Estimated by a model fitted to DFT

{"formula": "cubic TiRu(110) on top of spinel ZnCr2O4(110)", "xc": "ML-estimated r2SCAN+rVV10", "remark": "this method failed a lab check: work of separation", "interface separation energy [J/m^2]": 2.72}
{"formula": "I23 Bi12SiO20(110) on P-3m1 CaMg2N2(10-11)", "xc": "ML-estimated r2SCAN+rVV10", "interface separation energy [J/m^2]": 1.2}
{"formula": "fcc Pt(111) on top of tetragonal Nb21S8(110)", "xc": "ML-estimated r2SCAN+rVV10", "interface separation energy [J/m^2]": 5.43}
{"formula": "cubic TaIr3(100) on top of tetragonal Ta2B(001)", "xc": "ML-estimated r2SCAN+rVV10", "interface separation energy [J/m^2]": 6.72}
{"formula": "fcc Rh(111) on top of C15 ScNi2(111)", "xc": "ML-estimated r2SCAN+rVV10", "interface separation energy [J/m^2]": 4.77}
{"formula": "TaN(11-20) [P-6m2] on top of orthorhombic CsS(011)", "xc": "ML-estimated r2SCAN+rVV10", "remark": "this method failed a lab check: work of separation", "interface separation energy [J/m^2]": 1.81}
{"formula": "tetragonal Ti5Si4(100) on top of zinc-blende ZnTe(110)", "xc": "ML-estimated r2SCAN+rVV10", "remark": "this method failed a lab check: work of separation", "interface separation energy [J/m^2]": 1.57}
{"formula": "hexagonal Zn(0001) on top of cubic GeTe(100)", "xc": "ML-estimated r2SCAN+rVV10", "remark": "this method failed a lab check: work of separation", "interface separation energy [J/m^2]": 0.67}
{"formula": "CsCl-type NdHg(110) on top of monoclinic TaAs2(10-1)", "xc": "ML-estimated r2SCAN+rVV10", "interface separation energy [J/m^2]": 1.99}
{"formula": "tetragonal Ta2Si(101) on top of tetragonal Ir3Si(101)", "xc": "ML-estimated r2SCAN+rVV10", "interface separation energy [J/m^2]": 5.23}
{"formula": "tetragonal Cr5B3(001) on top of tetragonal SrMoO4(001)", "xc": "ML-estimated r2SCAN+rVV10", "remark": "this method failed a lab check: work of separation", "interface separation energy [J/m^2]": 2.33}
{"formula": "tetragonal VNi3(101) on top of hexagonal Co(0001)", "xc": "ML-estimated r2SCAN+rVV10", "interface separation energy [J/m^2]": 5}